Machine-learning estimates, not calculations

Q: What does ML-DFT-HSE06 give for Zr_Hf-Se_O in monoclinic hafnium(IV) oxide (No. 14)?
A: The complex binding energy for Se_O (q = +2) + Zr_Hf (q = 0) ⇌ (Se_O-Zr_Hf) (q = +2) (> 0 is attractive) is 0.07 eV.

Task: estimate the estimated DFT-HSE06 result for Cr_i-W_Zr in monoclinic zirconium(IV) oxide.
Answer: complex binding energy for W_Zr (q = +2) + Cr_i (q = +1) ⇌ (W_Zr-Cr_i) (q = +3) (> 0 is attractive) -0.02 eV

Q: What does surrogate DFT-HSE06 give for a vanadium interstitial defect complexed with a C dopant on a N site in wurtzite gallium mononitride (No. 186)?
A: The complex binding energy for C_N (q = -1) + vanadium_i (q = +2) ⇌ (C_N-vanadium_i) (q = +1) (> 0 is attractive) is 1.59 eV.

Task: estimate the ML-DFT-HSE06 result for a vanadium interstitial defect complexed with a P dopant on a Si site in 4H-carborundum (No. 186).
Answer: complex binding energy for P_Si (q = +1) + vanadium_i (q = +1) ⇌ (P_Si-vanadium_i) (q = +2) (> 0 is attractive) -0.18 eV

Task: estimate the ML-DFT-HSE06 result for C on Al's site next to interstitial Li in α-Al2O3 (R-3c).
Answer: complex binding energy for C_Al (q = -1) + Li_i (q = +1) ⇌ (C_Al-Li_i) (q = 0) (> 0 is attractive) 1.64 eV